Estimated by a model fitted to DFT

Calculations on Co$_2$B(101)/ZrC(100) with surrogate r2SCAN+rVV10 yield a work of separation of 3.5 J/m².
With surrogate r2SCAN+rVV10, we obtain for Pnma Ni2Ge(001) on R-3m Sb2Te2Se(0001) (remark: this method failed a lab check: work of separation) a work of separation of 1.3 J/m².
Calculations on PdSe$_2$(001)/SrHBr(001) with surrogate r2SCAN+rVV10 yield a work of separation of 0.4 J/m².
Calculations on SiTe$_2$(0001)/Ba$_2$ZnAs$_2$(010) with surrogate r2SCAN+rVV10 (remark: this method failed a lab check: work of separation) yield a work of separation of 0.7 J/m².